Properties predicted by machine learning for possibly hypothetical materials:

compound, space group, case, method, remark, result
Y6Hg2RuSO13, "R-3, rhombohedral", -, ML-r2SCAN, without LO-TO splitting, highest Γ-point phonon frequency 747 cm⁻¹
Tl3W on amorphous SiO2, -, -, ML-r2SCAN, a learned potential made the glass; this method failed a lab check, "effective gate work function φm,eff 3.7 eV"
Cu2ZrO5, "I4/mcm, tetragonal", -, ML-PBEsol, -, intrinsic resistivity at 300 K 52 uOhm cm
Hf2MoO6, Fd-3m, -, ML-HSE06, -, clamped-ion dielectric permittivity ε(∞) 5.3
Y6SnTi5, "Cmmm, orthorhombic", -, ML-r2SCAN, -, modulus of rigidity 33 GPa
aluminium fluoride, "Cmmm, orthorhombic", -, ML-r2SCAN, -, bulk modulus K 104 GPa
ScHfAs2, R-3m, -, "ML-r2SCAN, from the Fermi surface", -, average plasma frequency 5.0 eV
PbHf0.25Sn0.75O3/BaSnO3 on NdScO3(001), -, -, an ML model of a dielectric-dependent hybrid with spin–orbit coupling, this method failed a lab check, ΔEc (BaSnO3 relative to PbHf0.25Sn0.75O3) -1.1 eV
"a-SiO2/(Nd,W)Ox/a-HfO2 (Nd:W = 75:25 in the interlayer)", -, -, ML-r2SCAN, a learned potential made the glass; this method failed a lab check; the HfO2 is largely crystalline, threshold voltage shift -0.43 V
Pm3Ni4Hg3Rh8, "P-1, triclinic", -, "ML-r2SCAN, quasi-harmonic to first order", -, mean linear thermal expansion coefficient at 300 K from r2SCAN 11 10⁻⁶/K
NaCa2ScO4, "Cmmm, orthorhombic", H interstitial, "an ML model of the study of a defect (r2SCAN, against HSE06's band edges)", further charges may be stable, defect formation energy at mid-gap under the most favorable growth conditions 1.3 eV
Ni(HSnO3)2·H2O, "P-1, triclinic", -, ML-r2SCAN, without LO-TO splitting, highest Γ-point phonon frequency 3267 cm⁻¹
monolayer HfS2 on ZrSiSe, -, -, ML-r2SCAN+rVV10 with HSE06 band edges, this method failed a lab check, Schottky barrier height for electrons 0.3 eV
(001) Mn3FeP4 surface, "Pm, monoclinic", -, ML-r2SCAN, -, ΔE_ads(HCOO) at the r²SCAN level -1.9 eV
Sr3Co(HfN)3, "R3m, rhombohedral", "Sr vacancy migration, ion charge: 2, path: the easiest", ML-r2SCAN on a learned potential's paths, -, migration barrier Em 0.8 eV
HfC on AlAs(001), -, -, ML-r2SCAN with HSE06 band edges, this method failed a lab check, Schottky barrier height for electrons 0.6 eV